Estimates, from a fitted model

ML-estimated room-temperature thermal conductivity [W/mK]:
P2Hg3 [Fm-3m] 4.03
Sn5V6 4.12
Cs0.3Li0.7F 1.32
BeAl1.9Cr0.1O4 [Pnma] 19.0
K3Bi2Br9 0.331
TiBr 3.35
SiAg2S3 0.274
Mg0.7Ge0.3S [Pnma] 1.75
As1.8B0.2O5 4.67
Zn5As2 5.2
LiY0.8Lu0.2F4 4.51
YFeP 4.59
SbRu2 8.8
EuGe2 8.1
Pr2W3O12 1.91
ScC4BBr10 1.17
Ba4GdB3O10 1.52
K2YbLuF8 2.16
NbZrSn 13.7
BaSbPbSe3F 0.54
Ni2Ge [Fm-3m] 22.6
RuP3 22.5
AgBS2 1.51
MgAgTe1.2S0.8 [R3m] 1.66